Estimates for ideal, clean interfaces

Task: estimate the surrogate r2SCAN+rVV10 result for I4/m Ti5Se4(110) on P-3m1 CaCd2P2(10-11) (remark: this method failed a lab check: work of separation).
Answer: work of separation per unit area 0.76 J/m²

Task: estimate the surrogate r2SCAN+rVV10 result for a film of rhombohedral MgCN2(01-12) on cubic C(111).
Answer: work of separation per unit area 1.99 J/m²

Q: What does surrogate r2SCAN+rVV10 give for a film of trigonal SnS2(0001) on cubic HfPdSn(110)?
A: The work of separation per unit area is 1.8 J/m².

Task: estimate the surrogate r2SCAN+rVV10 result for P4/mmm CuAu(101) on R-3c Ti2O3(11-20).
Answer: work of separation per unit area 1.87 J/m²

Q: What does surrogate r2SCAN+rVV10 give for a film of cubic NiAl(110) on zircon-type ThSiO4(100) (remark: this method failed a lab check: work of separation)?
A: The work of separation per unit area is 1.02 J/m².

Q: What does surrogate r2SCAN+rVV10 give for a film of cubic SrS(100) on rhombohedral double perovskite Ba2BiSbO6(01-12)?
A: The work of separation per unit area is 0.72 J/m².

Q: What does surrogate r2SCAN+rVV10 give for a film of α-Ga(001) on body-centered cubic Na(110)?
A: The work of separation per unit area is 1.18 J/m².

Q: What does surrogate r2SCAN+rVV10 give for a film of tetragonal Sn(110) on monoclinic V2O5(001) (remark: this method failed a lab check: work of separation)?
A: The work of separation per unit area is 0.99 J/m².

Q: What does surrogate r2SCAN+rVV10 give for a film of cubic YPt3(100) on cubic V3Si(100)?
A: The work of separation per unit area is 5.31 J/m².

Q: What does surrogate r2SCAN+rVV10 give for a film of tetragonal Ni3P(110) on fcc Cu(100)?
A: The work of separation per unit area is 2.82 J/m².

Task: estimate the surrogate r2SCAN+rVV10 result for a film of β-Co(100) on cubic TiRu(110).
Answer: work of separation per unit area 5.07 J/m²

Q: What does surrogate r2SCAN+rVV10 give for a film of hexagonal Zr5Si3(10-10) on cubic YIr2(100)?
A: The work of separation per unit area is 4.19 J/m².